Approximate values from a learned model (not first-principles results).

According to ML-r²SCAN+rVV10 with HSE06 band edges, Sr-ended strontium zirconate (101) with a tin (100) overlayer has an electron injection barrier of 1.56 eV.

At the ML-r²SCAN+rVV10 with HSE06 band edges level, gallium nitride (10−10) with a silver (001) overlayer shows an electron injection barrier of 1.41 eV.

According to ML-r²SCAN+rVV10 with HSE06 band edges, Al(001) on Li2O(111) (antifluorite structure) has an electron injection barrier of 5.00 eV.

According to ML-r²SCAN+rVV10 with HSE06 band edges, Sr-ended strontium zirconate (010) with a CuAu (101) overlayer has an electron injection barrier of 2.47 eV.

At the ML-r²SCAN+rVV10 with HSE06 band edges level, TiAl(101) on Si3N4(10−10) (α-silicon nitride structure) shows an electron injection barrier of 3.47 eV.

According to ML-r²SCAN+rVV10 with HSE06 band edges, Hf-ended strontium hafnate (101) with a Cu3Au (111) overlayer has an electron injection barrier of 2.77 eV.

According to ML-r²SCAN+rVV10 with HSE06 band edges, Ti-ended calcium titanate (010) with an antimony (0001) overlayer has an electron injection barrier of 1.04 eV.

According to ML-r²SCAN+rVV10 with HSE06 band edges, zinc gallate (001) with a Pt3Sn (111) overlayer has an electron injection barrier of 1.52 eV.

At the ML-r²SCAN+rVV10 with HSE06 band edges level, Na(110) on CaMoO4(001) (scheelite structure) shows an electron injection barrier of 0.23 eV.

According to ML-r²SCAN+rVV10 with HSE06 band edges, zinc oxide (10−10) with a tin (100) overlayer has an electron injection barrier of -0.17 eV.

At the ML-r²SCAN+rVV10 with HSE06 band edges level, Al-ended lithium aluminate (101) with a rhenium (0001) overlayer shows an electron injection barrier of 3.18 eV.

According to ML-r²SCAN+rVV10 with HSE06 band edges, lithium chloride (110) with a chromium (110) overlayer has an electron injection barrier of 2.83 eV.